These calculated values have been blurred a little, so none is exact

Calculations on Mg on the Hf sublattice next to a single H interstitial in polar orthorhombic HfO2 with approximate HSE06 (remark: the host may rearrange around Mg_Hf(0)) yield a binding energy for all-neutral constituents of 4.85 eV. With approximate HSE06, we obtain for a complex of C in place of one O atom and Zr at an In site in cubic In2O3 (remark: C_O–Zr_In(+2) has rearranged away from the named sites) a binding energy (positive if they attract) (C_O(+2) + Zr_In(+1) + e⁻ → C_O–Zr_In(+2)) of -0.59 eV. With approximate HSE06, we obtain for a N_C substitution next to an extra, interstitial H atom in 4H-SiC a binding energy (positive if they attract) (between neutral defects) of 3.34 eV. Calculations on strontium on the zirconium site beside a Sr_Zr substitution in monoclinic ZrO2 with approximate HSE06 yield a binding energy (attraction positive) for Sr_Zr(-2) + Sr_Zr(-2) → Sr_Zr–Sr_Zr(-4) of -0.34 eV. Calculations on the Be_In-Si_In complex in zinc-blende InP with approximate HSE06 yield a binding energy of the pair in charge state 0 of 0.27 eV. Calculations on a single Zn atom replacing Si with an interstitial Cr atom as its nearest neighbour in silicon with approximate HSE06 yield an energy released by the reaction Zn_Si(-1) + Cr_i(+1) → Zn_Si–Cr_i(0) of 1.4 eV. With approximate HSE06, we obtain for substitutional Mg on the Ga site as a nearest neighbour of Si on the As sublattice in zinc-blende GaAs a complex binding energy, Mg_Ga(-1) + Si_As(-1) + h⁺ → Mg_Ga–Si_As(-1) of -0.44 eV. Calculations on the C-on-N substitution and Al at a site normally held by B side by side in hexagonal BN with approximate HSE06 yield a binding energy in the neutral charge state of 0.04 eV. With approximate HSE06, we obtain for the nearest-neighbour configuration of the Cd-on-Ga substitution and the Sc_Ga substitutional defect in wurtzite GaN (P63mc) a binding energy (positive if they attract) (Fermi level at the valence band's top) of -0.4 eV. With approximate HSE06, we obtain for the Ga_i defect with the Mg_Ga substitutional defect as its nearest neighbour in beta-Ga2O3 (C2/m) a neutral complex dissociation energy of 3.89 eV. Calculations on the Cl_O-Zr_Al pair in α-Al2O3 with approximate HSE06 (remark: Cl_O–Zr_Al(-2) has rearranged away from the named sites; the host may rearrange around Cl_O–Zr_Al(-2); the host may rearrange around Cl_O(-1)) yield a charge-conserving binding energy for Cl_O(-1) + Zr_Al(-1) → Cl_O–Zr_Al(-2) of 1.21 eV. Calculations on a complex of aluminum substituting for gallium and nitrogen at an oxygen site in InGaZnO4 (P2/m) (an ordered alloy) with approximate HSE06 (remark: Al_Ga–N_O(+5) may not be converged; N_O(+5) may not be converged) yield a binding energy of the +5 complex of -0.08 eV. Calculations on substitutional Zn on the Sn site paired with Zn occupying one Sn site at nearest-neighbour distance in rutile SnO2 with approximate HSE06 (remark: the host may rearrange around Zn_Sn–Zn_Sn(-2)) yield a fixed-charge binding energy (q = -2) of 0.89 eV. Calculations on titanium in place of one hafnium atom next to the silicon vacancy in HfSiO4 (I41/amd) with approximate HSE06 (remark: Ti_Hf–v_Si can rearrange into a lower defect; v_Si can rearrange into a lower defect) yield an energy gain upon Ti_Hf(0) + v_Si(-1) → Ti_Hf–v_Si(-1) of 0.85 eV. Calculations on a Mg_Hf substitution next to W at a Hf site in Hf0.5Zr0.5O2 in hafnia's polar orthorhombic form, with Hf and Zr in alternate (001) planes with approximate HSE06 (remark: some electrons of Mg_Hf–W_Hf(-6) may be the host's own; Mg_Hf–W_Hf(-6) may not be converged; some electrons of W_Hf(-6) may be the host's own; W_Hf(-6) may not be converged; the host may rearrange around W_Hf(-6)) yield a binding energy (positive if they attract) (Fermi level at the conduction band's bottom) of -0.9 eV. Calculations on a complex of the W vacancy and an empty W lattice site at nearest-neighbour separation in 2H-WSe2 with approximate HSE06 (remark: the host may rearrange around v_W–v_W(-1)) yield a binding energy (positive if they attract) (v_W(-1) + v_W(0) → v_W–v_W(-1)) of 2.16 eV.